Estimates, from a fitted model

# ML-estimated band gap [electronvolts]; ML-estimated thermal conductivity λ [W/(m K)]; ML-estimated bulk modulus [GPa]
B4 O9 Rb2 Si1 [P21] = 6.91, 2.14, 49.8
Cu1.85Zn1.1Sn0.9Ge0.1S4.1 = 1.52, 3.76, 71
K3DyBr4.8F1.2 = 5.55, 0.75, 17.2
Ag2 Ca2 Co1 O2 Se2 = 1.58, 1.47, 68
cesium bismuth iron oxide CsBiFe2O5 = 1.90, 2.30, 65
SnSe0.99Te0.01 = 0.86, 1.47, 33.0
samarium scandium lutetium oxide SmSc0.99Lu0.01O3 [Pnma] = 5.56, 2.76, 174
Sr0.79Ca0.21CO3 = 6.59, 1.12, 65
As1 Ba2 Bi1 Se5 = 1.20, 0.486, 37.2
tin copper sulfide Sn0.94Cu0.06S2 = 1.76, 2.98, 33.3
As1 K1 Mn1 O4 [Pnma] = 3.51, 2.16, 56
C2H4KN3S2 = 4.18, 1.55, 10.0
F2Fe0.75Ge0.25 = 4.61, 1.76, 76
PbSe0.73S0.27 = 0.25, 1.43, 52
Bi2Te2.32Se0.68 = 0.23, 1.10, 37.4
K0.68Na0.32AsSe2 [Cc] = 1.88, 0.79, 17.1
K2Dy4Cu4O9 = 2.83, 2.22, 99
potassium cadmium fluoride K2CdF4 = 6.86, 2.31, 40.2
B1 La1 S4 Sr1 = 3.28, 1.19, 48.9
copper nickel tin sulfide Cu2NiSnS4 = 1.22, 2.79, 72
P1 S6 Tb1 Ti1 = 1.58, 1.33, 40.4
AgLaO2 = 3.60, 4.75, 94
yttrium aluminum sulfide Y3AlS6 = 3.09, 1.88, 75
Ho1 K1 S4 Si1 [P212121] = 3.58, 1.36, 28.7
indium gallium phosphide In0.85Ga0.15P = 1.56, 14.1, 71
Ga0.53Bi1.47Te2S = 0.37, 0.54, 38.2
sodium fluoride NaF6 = 3.74, 1.51, 10.6
Ba1 Mn1 O6 Pt2 = 1.32, 3.59, 134
B1 Cs1 Se6 = 2.16, 0.68, 13.8
Ir1 K3 Nd3 Se2 Te6 = 0.98, 0.87, 32.2
Al0.2AgSBi0.8O = 1.50, 0.52, 75
Pb0.47Ge0.53Se = 0.79, 0.68, 39.1